A fitted model's guesses:

At the ML-r2SCAN+rVV10 level, CeF3Cl [C2/m] shows an estimated band gap of 1.28 eV.
According to ML-DFT-r2SCAN, Th6Fe3Ir3Pt16 [Immm] has an estimated band gap of 0.00 eV.
According to ML-DFT-r2SCAN, Rh6HoSb4 [P-6m2] (remark: 4f levels left out) has an estimated band gap of 0.00 eV.
According to ML-DFT-r2SCAN, Y3N4In7 [C2/m] has an estimated band gap of 0.00 eV.
According to ML-DFT-r2SCAN, In3Pt4Sc [I4/mmm] has an estimated band gap of 0.00 eV.
At the ML-DFT-r2SCAN level, CoFe3Si [P1] shows an estimated band gap of 0.00 eV.
According to ML-DFT-PBEsol, Al2YSe3 [P-3m1] has an estimated band gap of 0.00 eV.
According to ML-DFT-r2SCAN, MgTm2S4 [P-6m2] (remark: 4f levels left out) has an estimated band gap of 1.87 eV.
At the ML-r2SCAN+rVV10 level, HfAsTe [Immm] shows an estimated band gap of 0.00 eV.
According to ML-DFT-r2SCAN, Ga2PdRhSr [P4/nmm] has an estimated band gap of 0.00 eV.
At the ML-DFT-PBEsol level, PrMg2N2 [P-3m1] (remark: 4f levels left out) shows an estimated band gap of 0.00 eV.
At the ML-DFT-r2SCAN level, Zn2ZrSc [Cmcm] shows an estimated band gap of 0.00 eV.